Surrogate-model predictions

compound & space group & case & theory & result \\
\hline
rhombohedral LaAlO$_{3}$ & - & Se$_\text{O}$-Si$_\text{Al}$ pair & ML-estimated HSE06 & binding energy (positive if they attract) (Se_O(+4) + Si_Al(+1) → Se_O–Si_Al(+5)) -0.51 eV \\
corundum Al$_{2}$O$_{3}$ & No. 167 & Ni$_\text{i}$ diffusion, +3 charge state & surrogate HSE06 & migration barrier 3.28 eV \\